SnScAgTeSe2 [Cmm2] | ML-r2SCAN shifted to the HSE06 gap | refractive index at 589 nm (along c): 4.71
Hf2Lu2O5Te2 [I4/mmm] | ML-r2SCAN shifted to the HSE06 gap + SOC | refractive index at 589 nm (along c): 2.59